Machine-learning estimates, not calculations

crystal & theory & remark & result \\
\hline
Pm-3m LaPd3(111) on P-3m1 CaMg2As2(0001) & ML-r²SCAN+rVV10 & this method failed a lab check: work of separation & ideal work of separation (W_sep) 1.36 J/m^2 \\
Fm-3m Ir(100) on Pm-3m YZn(100) & ML-r²SCAN+rVV10 & - & ideal work of separation (W_sep) 4.99 J/m^2 \\
hexagonal CdS(10-10)/InSiTe3(0001) stack & ML-r²SCAN+rVV10 & - & ideal work of separation (W_sep) 0.36 J/m^2 \\
PtSe2(0001)/BaSnF6(01-12) stack & ML-r²SCAN+rVV10 & this method failed a lab check: work of separation & ideal work of separation (W_sep) 0.22 J/m^2 \\
P-421c Pd4Se(100) on Fm-3m Pd(110) & ML-r²SCAN+rVV10 & - & ideal work of separation (W_sep) 3.43 J/m^2 \\
Hf3Te2(001)/HfMo2(100) stack & ML-r²SCAN+rVV10 & - & ideal work of separation (W_sep) 2.06 J/m^2 \\
Pm-3m ThTe(110) on C2/m HgCdO2(11-1) & ML-r²SCAN+rVV10 & this method failed a lab check: work of separation & ideal work of separation (W_sep) 3.44 J/m^2 \\
Si2CN4(100)/IrAs3(110) stack & ML-r²SCAN+rVV10 & - & ideal work of separation (W_sep) 1.11 J/m^2 \\
VB(010)/TbTe(100) stack & ML-r²SCAN+rVV10 & - & ideal work of separation (W_sep) 2.49 J/m^2 \\
Sb(0001)/Pd2Si(10−11) (Fe2P structure) & ML-r²SCAN+rVV10 & this method has passed no lab check, and failed one on pairs that react & separation work 1.18 J/m^2 \\
ScS(100)/Cd(0001) stack & ML-r²SCAN+rVV10 & - & ideal work of separation (W_sep) 0.72 J/m^2 \\
Cu(100)/MoP(10-10) stack & ML-r²SCAN+rVV10 & - & ideal work of separation (W_sep) 3.04 J/m^2 \\
NiGe(001)/YPO4(100) stack & ML-r²SCAN+rVV10 & this method failed a lab check: work of separation & ideal work of separation (W_sep) 0.54 J/m^2 \\
Mo2N(001)/Fe(110) stack & ML-r²SCAN+rVV10 & - & ideal work of separation (W_sep) 3.75 J/m^2 \\
LiPb(10-11)/SrSiO3(11-1) stack & ML-r²SCAN+rVV10 & this method failed a lab check: work of separation & ideal work of separation (W_sep) 0.87 J/m^2 \\
AgMg(110) on AlF3(01−12) (rhombohedral trifluoride structure) & ML-r²SCAN+rVV10 & this method failed a lab check: a work of adhesion's change between two substrates & separation work 0.61 J/m^2 \\
TmTl(110)/CuBS2(101) stack & ML-r²SCAN+rVV10 & this method failed a lab check: work of separation & ideal work of separation (W_sep) 1.97 J/m^2 \\
Hf2Si(211)/Pd(110) stack & ML-r²SCAN+rVV10 & - & ideal work of separation (W_sep) 4.68 J/m^2 \\
MoN(10-10)/Co2FeAl(110) stack & ML-r²SCAN+rVV10 & - & ideal work of separation (W_sep) 3.79 J/m^2 \\
BiPO4(10-10)/CaSO4(100) stack & ML-r²SCAN+rVV10 & - & ideal work of separation (W_sep) 0.92 J/m^2 \\
P3121 IrGe4(0001) on P-3m1 MgO2H2(0001) & ML-r²SCAN+rVV10 & this method failed a lab check: work of separation & ideal work of separation (W_sep) 0.35 J/m^2 \\
I-42d AgAlSe2(101) on F-43m ZnTe(100) & ML-r²SCAN+rVV10 & - & ideal work of separation (W_sep) 0.58 J/m^2 \\
V3B4(001)/Mg(10-10) stack & ML-r²SCAN+rVV10 & - & ideal work of separation (W_sep) 2.69 J/m^2 \\
Cmce CoGe2(201) on P63/mmc WS2(0001) & ML-r²SCAN+rVV10 & this method failed a lab check: work of separation & ideal work of separation (W_sep) 0.57 J/m^2 \\